Neural-network predictions (not first-principles results).

Calculations on TcSn<sub>15</sub>Ge<sub>31</sub>V<sub>16</sub>O (space group P1) with ML-HSEsol yield an estimated VBM–CBM gap of 0.18 eV. Calculations on a Cl atom occupying an O lattice site (Cl<sub>O</sub>) in Zn<sub>3</sub>CaO<sub>4</sub> (space group Pmn2<sub>1</sub>) (at the allowed chemical potentials that minimize its formation energy) with ML-r2SCAN with HSE06 band edges (remark: further charges may be stable) yield an E<sub>form</sub> (E<sub>F</sub> at midgap) of -0.39 eV.